Predictions of a model fitted to DFT for possibly hypothetical materials (not first-principles results).

With ML-r2SCAN with HSE06 band edges, we obtain for PdAs2 on ZnO(000-1) (remark: this method failed a lab check) an electron barrier of 1.00 eV. With ML-r2SCAN with HSE06 band edges, we obtain for a FeB₄ contact on ZnO (0001) (remark: this method failed a lab check) an electron barrier of -0.60 eV.